Estimated by a model fitted to DFT

1. monoclinic Ga$_2$O$_3$ (No. 12), P interstitial migration, β-phase, singly negative: estimated r2SCAN meta-GGA migration barrier 0.87 eV
2. monoclinic HfO$_2$ (No. 14), $\mathrm{Be_{Hf}}$-$\mathrm{Li_{i}}$ associate: ML-predicted HSE06 hybrid DFT binding energy E$_b$ (energy released on pairing) for $\mathrm{Be_{Hf}}$[0] + $\mathrm{Li_{i}}$[+1] → ($\mathrm{Be_{Hf}}$-$\mathrm{Li_{i}}$)[+1] 1.31 eV
3. rhombohedral Al$_2$O$_3$ (No. 167), diffusion of the $\mathrm{P_{O}}$-$\mathrm{Va_{O}}$ complex, corundum, singly negative: ML-predicted r2SCAN meta-GGA migration barrier 4.84 eV
4. metallic silver (Fm-3m), diffusion of Ag-site N via Ag vacancies, fcc: estimated r2SCAN meta-GGA migration barrier 0.61 eV
5. rutile (TiO$_2$), $\mathrm{C_{O}}$-$\mathrm{H_{i}}$ associate: surrogate HSE06 hybrid DFT binding energy E$_b$ (energy released on pairing) for $\mathrm{C_{O}}$[+6] + $\mathrm{H_{i}}$[+1] → ($\mathrm{C_{O}}$-$\mathrm{H_{i}}$)[+7] 0.17 eV
6. rhombohedral YOF (No. 166), N interstitial migration, rhombohedral, singly positive: estimated r2SCAN meta-GGA migration barrier 1.38 eV
7. 4H-SiC, $\mathrm{N_{C}}$-$\mathrm{Mn_{i}}$ associate: surrogate HSE06 hybrid DFT binding energy E$_b$ (energy released on pairing) for $\mathrm{N_{C}}$[+1] + $\mathrm{Mn_{i}}$[-1] → ($\mathrm{N_{C}}$-$\mathrm{Mn_{i}}$)[0] 1.01 eV
8. Si2N2O (Cmc21), In on Si's site next to interstitial Si: surrogate HSE06 hybrid DFT binding energy E$_b$ (energy released on pairing) for $\mathrm{In_{Si}}$[-1] + $\mathrm{Si_{i}}$[+2] → ($\mathrm{In_{Si}}$-$\mathrm{Si_{i}}$)[+1] 2.16 eV
9. diamond cubic Si (No. 227), $\mathrm{Zn_{Si}}$-$\mathrm{Cl_{i}}$ associate: estimated HSE06 hybrid DFT binding energy E$_b$ (energy released on pairing) for Fermi energy at the valence band edge 1.23 eV
10. wurtzite GaN (P63mc), Be on Ga's site next to Na on Ga's site: ML-HSE06 hybrid DFT (remark: shallow levels aren't counted) (0/+1) CTL below the CBM 2.97 eV
11. cubic Y$_2$O$_3$ (No. 206), Pd interstitial migration, bixbyite, triply positive: estimated HSE06 hybrid DFT migration barrier 1.7 eV
12. hexagonal BN, Be on B's site next to Zn on B's site: ML-HSE06 hybrid DFT (remark: shallow levels aren't counted) (-2/-1) CTL above the VBM 3.09 eV
13. fluorite CaF$_2$, $\mathrm{Cr_{i}}$-$\mathrm{Ni_{i}}$ associate: ML-HSE06 hybrid DFT (remark: shallow levels aren't counted) (0/+1) CTL above the VBM 6.3 eV
14. tungstenite (WS$_2$) (No. 194), $\mathrm{Li_{W}}$-$\mathrm{Ta_{W}}$ associate: surrogate HSE06 hybrid DFT (remark: shallow levels aren't counted) (-3/-2) CTL above the VBM 1.25 eV
15. diamond-cubic Ge (No. 227), $\mathrm{Bi_{Ge}}$-$\mathrm{Te_{Ge}}$ associate: ML-estimated HSE06 hybrid DFT binding energy E$_b$ (energy released on pairing) for $\mathrm{Bi_{Ge}}$[+1] + $\mathrm{Te_{Ge}}$[+2] + 2 e⁻ → ($\mathrm{Bi_{Ge}}$-$\mathrm{Te_{Ge}}$)[+1] 0.33 eV
16. monoclinic ZrO$_2$, $\mathrm{Nb_{Zr}}$-$\mathrm{Ta_{Zr}}$ associate: surrogate HSE06 hybrid DFT binding energy E$_b$ (energy released on pairing) for neutral defects 0.39 eV
17. HfZrO4 (Pc), Ge on Zr's site next to N on O's site, an ordered alloy: ML-HSE06 hybrid DFT binding energy E$_b$ (energy released on pairing) for neutral defects 0.63 eV
18. cubic GaAs, $\mathrm{Hf_{Ga}}$-$\mathrm{As_{i}}$ associate: ML-estimated HSE06 hybrid DFT binding energy E$_b$ (energy released on pairing) for Fermi energy at the valence band edge -0.11 eV
19. hexagonal ZnO (No. 186), diffusion of the $\mathrm{Fe_{Zn}}$-$\mathrm{Va_{Zn}}$ complex, wurtzite, doubly negative: ML-estimated r2SCAN meta-GGA migration barrier 1.02 eV
20. cubic ZnTe (No. 216), W interstitial migration, zinc-blende, doubly positive: ML-predicted HSE06 hybrid DFT migration barrier 1.21 eV
21. zinc-blende GaP (F-43m), O on P's site next to Sr on Ga's site: estimated HSE06 hybrid DFT binding energy E$_b$ (energy released on pairing) for $\mathrm{O_{P}}$[-1] + $\mathrm{Sr_{Ga}}$[-1] → ($\mathrm{O_{P}}$-$\mathrm{Sr_{Ga}}$)[-2] 1 eV
22. tetragonal GeO$_2$ (No. 136), Mn interstitial migration, rutile, net charge 0: surrogate r2SCAN meta-GGA migration barrier 0.47 eV
23. zinc-blende ZnS (F-43m), Ga on Zn's site next to interstitial Mn: ML-HSE06 hybrid DFT binding energy E$_b$ (energy released on pairing) for $\mathrm{Ga_{Zn}}$[+1] + $\mathrm{Mn_{i}}$[0] → ($\mathrm{Ga_{Zn}}$-$\mathrm{Mn_{i}}$)[+1] 0.29 eV
24. hexagonal La$_2$O$_3$ (No. 164), $\mathrm{In_{La}}$-$\mathrm{C_{i}}$ associate: surrogate HSE06 hybrid DFT (remark: shallow levels aren't counted) (-2/0) CTL above the VBM 3.63 eV
25. hafnon (HfSiO$_4$), $\mathrm{C_{O}}$-$\mathrm{Zr_{Hf}}$ associate: ML-HSE06 hybrid DFT binding energy E$_b$ (energy released on pairing) for Fermi energy at the conduction band edge -0.75 eV
26. zinc-blende AlAs (F-43m), Cl on As's site next to Sr on Al's site: surrogate HSE06 hybrid DFT binding energy E$_b$ (energy released on pairing) for neutral defects 2.25 eV
27. cubic Sc$_2$O$_3$, $\mathrm{N_{O}}$-$\mathrm{Nb_{Sc}}$ associate: ML-HSE06 hybrid DFT (remark: shallow levels aren't counted) (-2/-1) CTL above the VBM 5.7 eV
28. antiferrodistortive SrTiO$_3$, $\mathrm{Va_{O}}$-$\mathrm{N_{i}}$ associate: ML-HSE06 hybrid DFT (remark: shallow levels aren't counted) (+3/+4) CTL above the VBM 1.24 eV
29. α-quartz SiO$_2$, $\mathrm{Li_{Si}}$-$\mathrm{Zn_{Si}}$ associate: ML-estimated HSE06 hybrid DFT binding energy E$_b$ (energy released on pairing) for $\mathrm{Li_{Si}}$[0] + $\mathrm{Zn_{Si}}$[-1] → ($\mathrm{Li_{Si}}$-$\mathrm{Zn_{Si}}$)[-1] 2.59 eV
30. 2H-AlN, $\mathrm{B_{Al}}$-$\mathrm{Fe_{Al}}$ associate: ML-predicted HSE06 hybrid DFT binding energy E$_b$ (energy released on pairing) for Fermi energy at the valence band edge -0.09 eV
31. cubic CdTe, $\mathrm{Ag_{Cd}}$-$\mathrm{I_{Te}}$ associate: ML-predicted HSE06 hybrid DFT binding energy E$_b$ (energy released on pairing) for $\mathrm{Ag_{Cd}}$[-1] + $\mathrm{I_{Te}}$[+1] → ($\mathrm{Ag_{Cd}}$-$\mathrm{I_{Te}}$)[0] 0.5 eV
32. CuAu-I ordered In$_{0.5}$Ga$_{0.5}$As (No. 115), $\mathrm{Ca_{In}}$-$\mathrm{Y_{In}}$ associate, ordered arrangement of the alloy atoms: estimated HSE06 hybrid DFT binding energy E$_b$ (energy released on pairing) for neutral defects -0.05 eV